In4Pt2Au9O3 (110) surface (space group I4/mmm, No. 139) / ML-RPBE / adsorption energy of H by RPBE -0.44 eV
CrIrSb (20-1) surface (space group Pm, No. 6) / ML-DFT-r2SCAN / adsorption energy of H by r2SCAN -0.63 eV
LiTiTaO5 (011) surface (space group Pnma, No. 62) / ML-RPBE / adsorption energy of H by RPBE 0.76 eV
ordered Hf0.25Zr0.75C (110) surface (space group Pm-3m, No. 221) / ML-RPBE / adsorption energy of OOH by RPBE 2.46 eV
NiIrTaTe2 (111) surface (space group Pnma, No. 62) / an ML model of the study of adsorption in HSE06 (starting from r2SCAN's structures) / adsorption energy of OH by HSE06 -0.42 eV
ZnMo7 (space group P63/mmc), (10-11) surface / ML-DFT-r2SCAN / adsorption energy of F by r2SCAN -1.88 eV
ordered Ta5Ni4As3.5P0.5 (210) surface (space group I4/m, No. 87) / an ML model of the study of adsorption in HSE06+D4 (starting from r2SCAN's structures) / adsorption energy of H by HSE06+D4 -1.09 eV
Ag4ZnGa2 (space group Immm), (015) surface / ML-RPBE / adsorption energy of CO by RPBE -0.09 eV